# Learned estimates of DFT results for materials that may not exist (not simulated directly)

crystal & space group & system & functional & work function [eV] \\
\hline
orthorhombic Mg2Zr3Zn4In4 & Cmmm, orthorhombic & (110) face & ML-DFT-r2SCAN & 4.07 \\
trigonal Ag3Sn2Ge4P9 & P-3, trigonal & (0001) face & ML-DFT-r2SCAN & 4.61 \\
tetragonal BaNiAlGa2 & P4/nmm, tetragonal & (101) face & ML-DFT-r2SCAN & 2.40 \\
orthorhombic Hf3VC2As2 & Imm2, orthorhombic & (011) face & ML-DFT-r2SCAN & 4.04 \\